These calculated values have been blurred a little, so none is exact

Within approximate HSE06, C-site P neighboring a Si-site vacancy (PC–VSi) in 4H-carborundum (remark: P_C–v_Si(-1) can rearrange into a lower defect; P_C–v_Si can rearrange into a lower defect) is found to have a transition level above valence band (-1/-2) of 2.61 eV.